Surrogate-model predictions for known or invented materials:

1. Hf$_{2}$TiC$_{3}$ (P$\bar{3}$m1, no. 164): ML-r2SCAN elastic stiffness constant C$_{33}$ 500 GPa
2. MgTiC$_{4}$ (P6/mmm, no. 191): ML-r2SCAN elastic stiffness constant C$_{33}$ 235 GPa
3. Zr$_{5}$AlSb$_{3}$ (P6$_{3}$/mcm, no. 193): ML-r2SCAN elastic stiffness constant C$_{33}$ 230 GPa
4. Y2Au3Ga4Sn (P-4m2): ML-r2SCAN elastic stiffness constant C$_{33}$ 140 GPa
5. In2Ag2TeSeS2 (C2): ML-r2SCAN+rVV10 elastic stiffness constant C$_{33}$ 66 GPa
6. La4GeSeN2 (P2/m): ML-r2SCAN+rVV10 elastic stiffness constant C$_{33}$ 130 GPa
7. AuSc$_{3}$Se$_{6}$ (P2$_{1}$, no. 4): ML-r2SCAN elastic stiffness constant C$_{33}$ 82 GPa
8. AgGe (Pnma): ML-r2SCAN elastic stiffness constant C$_{33}$ 106 GPa
9. SrCo(CO3)2 (P-1): ML-r2SCAN+U elastic stiffness constant C$_{33}$ 106 GPa
10. GdNi$_{3}$ (R$\bar{3}$m, no. 166): ML-r2SCAN elastic stiffness constant C$_{33}$ 242 GPa
11. La$_{3}$Mg$_{2}$Al$_{7}$ (R$\bar{3}$m, no. 166): ML-r2SCAN elastic stiffness constant C$_{33}$ 136 GPa
12. La$_{3}$FeSbS$_{7}$ (Cc, no. 9): ML-r2SCAN and HSE06 elastic stiffness constant C$_{33}$ 71 GPa
13. HfMnSiPd$_{2}$Rh$_{4}$ (Immm, no. 71): ML-r2SCAN elastic stiffness constant C$_{33}$ 279 GPa
14. TiV$_{3}$In$_{3}$Rh (P$\bar{4}$2m, no. 111): ML-r2SCAN elastic stiffness constant C$_{33}$ 161 GPa
15. Mg$_{2}$Pd$_{2}$Zn$_{3}$ (C2/m, no. 12): ML-r2SCAN elastic stiffness constant C$_{33}$ 131 GPa
16. SrYPd$_{2}$Cu$_{2}$ (P$\bar{3}$m1, no. 164): ML-r2SCAN elastic stiffness constant C$_{33}$ 77 GPa
17. PdGa$_{4}$Sn$_{4}$ (P1, no. 1): ML-r2SCAN elastic stiffness constant C$_{33}$ 93 GPa
18. SrIrPdGe$_{2}$ (P4/nmm, no. 129): ML-r2SCAN elastic stiffness constant C$_{33}$ 156 GPa
19. AgCuAl2Se4 (I-42m): ML-r2SCAN elastic stiffness constant C$_{33}$ 89 GPa
20. NaCr$_{2}$S$_{4}$ (P2/m, no. 10): ML-r2SCAN elastic stiffness constant C$_{33}$ 56 GPa
21. PdCS$_{3}$ (C2/m, no. 12): ML-r2SCAN+rVV10 elastic stiffness constant C$_{33}$ 47 GPa
22. Y$_{2}$Ir$_{3}$AuGa$_{4}$ (P$\bar{4}$m2, no. 115): ML-r2SCAN elastic stiffness constant C$_{33}$ 189 GPa
23. ZrCr2Te6 (C2/m): ML-r2SCAN+rVV10 elastic stiffness constant C$_{33}$ 55 GPa
24. Ta$_{32}$Si$_{7}$Ni$_{8}$GeSb$_{16}$ (Cm, no. 8): ML-r2SCAN elastic stiffness constant C$_{33}$ 275 GPa